Predictions of a model fitted to DFT (not calculations).

inverse perovskite Ti3InN, single In ↔ Ti site swap, charge: 0 by ML-DFT (r2SCAN) -> energy required to interchange two atoms on nearby lattice sites 3.2 eV
Cr1 Ge6 Lu6 O33 P4 in #11, single Lu ↔ Ge site swap, charge: 0 by ML-DFT (r2SCAN) -> energy required to interchange two atoms on nearby lattice sites 2.4 eV
tristrontium aluminate in #139, single Al ↔ Sr site swap, charge: 0 by ML-DFT (r2SCAN) -> energy required to interchange two atoms on nearby lattice sites 4.5 eV
Ag6 Ga2 Y1 in #123, single Ag ↔ Y site swap, charge: 0 by ML-DFT (r2SCAN) -> energy required to interchange two atoms on nearby lattice sites 1.6 eV
Al2 Ni1 Pt1 in #11, single Ni ↔ Pt site swap, charge: 0 by ML-DFT (r2SCAN) -> energy required to interchange two atoms on nearby lattice sites 0.1 eV
Ge9Te2Se8 in Ima2, Te and Se on each other's sites, charge: 0 by ML-r²SCAN+rVV10 -> energy required to interchange two atoms on nearby lattice sites -0.1 eV
YNi2Zn2C in I4/mmm, Zn and Ni on each other's sites, charge: 0 by ML-DFT (r2SCAN) -> energy required to interchange two atoms on nearby lattice sites 1.2 eV
Mn1 O5 Ru2 in #60, single Mn ↔ Ru site swap, charge: 0 by ML-r²SCAN+U -> energy required to interchange two atoms on nearby lattice sites 0.4 eV